Machine-learning estimates, not calculations

Task: estimate the ML-estimated HSE06 hybrid DFT result for vanadium at an interstitial site neighboring S incorporated on the O sublattice in monoclinic zirconia.
Answer: binding energy (positive if they attract) (S_O(0) + vanadium_i(+2) → S_O–vanadium_i(+2)) 0.29 eV

Task: estimate the ML-estimated HSE06 result for the Sn_Hf substitutional defect as a nearest neighbour of an interstitial Mn atom in monoclinic HfO2 in P21/c.
Answer: binding energy of the neutral pair 0.28 eV